Output of a DFT surrogate for materials that may not exist (not calculations).

CaGe3Sn4 (P4/mmm) was studied in ML-r²SCAN, where its estimated E_g equals 0.00 eV.
TlF3 (thallium(III) fluoride) (C2/c) was studied in ML-r²SCAN, where its estimated E_g equals 2.12 eV.